Please note that all values here are machine-learned estimates of the indicated method's results, not actual calculations or measurements. Some random noise has been added.

Our estimated r2SCAN+rVV10 estimate of the interfacial work of separation (both surfaces relaxed, impurity retained by the one that binds it more strongly) for SiC(10-10) (4H structure) coated with Rh(001), with 12.9 atoms of N per square nanometre at the boundary (remark: this method failed its lab check) is 2.6 J/m².
The short answer is that the estimated r2SCAN+rVV10 relaxed separation energy per unit area for the Sb(0001)/A-type sesquioxide-type La2O3(0001) stack with a sheet density of 6.7e14 H atoms per cm² between the layers (remark: this method failed a lab check: a work of adhesion's change between two substrates) is about 0.4 J/m².
The relaxed film-substrate work of separation that estimated r2SCAN+rVV10 assigns to Sr(001)/LaScO3(100) (orthorhombic perovskite structure) with a sheet density of 8.7e14 C atoms per cm² between film and substrate (remark: this method failed a lab check: a work of adhesion's change between two substrates) is about 0.60 J/m2.
Applied to a layer of Al3Sc(111) on a substrate of SiC(11-20) (4H structure) with a sheet density of 7.5e14 F atoms per cm² sandwiched between them (remark: not checked against measurements), estimated r2SCAN gives the relaxed separation work as about 1.2 J/m2.
Within estimated r2SCAN, the relaxed interfacial work of separation for Ca(001)/ReB2(11-20) (rhenium diboride structure) with F at 1.25 monolayer coverage between film and substrate (remark: not checked against measurements) comes to 2.2 J/m2.
Estimated r2SCAN+rVV10 predicts the relaxed work of separation for Sn(100)/ZrSiO4(101) (zircon structure) with Cl at 0.60 monolayer coverage between film and substrate (remark: this method failed a lab check: a work of adhesion's change between two substrates) to be about 1.58 J/m2.
The relaxed film-substrate work of separation obtained with estimated r2SCAN for a layer of Pd(001) on a substrate of C-ended WC(0001) (tungsten carbide structure) with H at 0.33 monolayer coverage sandwiched between them (remark: not checked against measurements) is 3.93 J/m².
[estimated r2SCAN] The relaxed work of separation (impurity left on the energetically preferred surface) for Na(110) on TaN-ended TaN(0001) (ε-TaN structure) with an amount of O equivalent to 0.62 ML trapped beneath the film (remark: not checked against measurements) is 2.5 J/m2.
If you need the interfacial work of separation for the Ru(0001)/tugarinovite-type MoO2(100) junction incorporating a sheet density of 1.2e15 P atoms per cm² (remark: not checked against measurements), estimated r2SCAN gives about 0.5 J/m2.
System: a layer of Rh(111) on a substrate of rutile-type IrO2(101) with Cl at 0.40 monolayer coverage sandwiched between them (remark: this method has passed no lab check, and failed one on pairs that react); functional: estimated r2SCAN+rVV10; work of separation (relaxed separated slabs minus the joined interface, per unit area, with the impurity on its preferred side): 0.62 J/m2.
For a system consisting of the CuZn(110)/wurtzite-type GaN(10-10) interface with an amount of O equivalent to 1/4 ML (remark: not checked against measurements), the estimated r2SCAN work of separation (relaxed, with the impurity staying on whichever surface gives the lower energy) is 1.3 J/m².
Estimated r2SCAN+rVV10 relaxed work of separation for anti-CdI2-type Ta2C(0001) covered first with H at an areal density of 9.0 nm^-2 and then with Nb(110) (remark: this method has passed no lab check, and failed one on pairs that react): 4.45 J/m2.
If you need the separation energy per unit area (after relaxation, impurity kept on the side that minimizes the energy) for a layer of In(101) on a substrate of TiSi-ended Ti5Si3(10-11) (Mn5Si3 structure) with 11.5 O atoms per square nanometre sandwiched between them (remark: not checked against measurements), estimated r2SCAN gives 0.30 J/m².
In the case of the Pd(111)/corundum-type In2O3(11-20) interface with a sheet density of 6.5e14 F atoms per cm² (remark: not checked against measurements), the relaxed interfacial work of separation from estimated r2SCAN is 1.46 J/m2.
Method: estimated r2SCAN; property: relaxed adhesion energy (work per area to split the interface, minimized over which surface keeps the impurity); structure: the Ru(0001)/spinel-type MgGa2O4(001) junction incorporating Si at 7.2 atoms per nm² (remark: not checked against measurements); value: 1.3 J/m2.
